* a-AlCaBaOxNy (Al:Ca:Ba = 52:27:21, O:N = 50:50): ML-r²SCAN with HSE06's shift (remark: a learned potential made the glass; this method failed a lab check) predicted Tauc-plot optical bandgap 3.18 eV
* a-Ge34Se19Te47: ML-r²SCAN with HSE06's shift (remark: a learned potential made the glass; this method failed a lab check) predicted Tauc-plot optical bandgap 0.66 eV